Within ML-r2SCAN shifted to the HSE06 gap, tetragonal Ca5HfTl3F23 in I-4 is found to have a direct-transition absorption onset at α = 10 × 10⁴ cm⁻¹ of 5.74 eV.
Within ML-r2SCAN with spin–orbit coupling, triclinic Ge14H10O4Cr in P-1 is found to have a linear-in-k valence-band spin-splitting parameter of 0.0001 eV Å.